# Machine-learning estimates for real and hypothetical materials (not simulated directly)

Compound	Functional	Remark	Estimated band gap energy by the Tauc method [eV]
amorphous Ti70Al30 oxynitride with 42% N	ML-r2SCAN with HSE06's shift	a learned potential made the glass; this method failed a lab check	3.15
glassy 90.1SiO₂–9.9Sc₂O₃ (mol%)	ML-r2SCAN with HSE06's shift	a learned potential made the glass; this method failed a lab check	6.36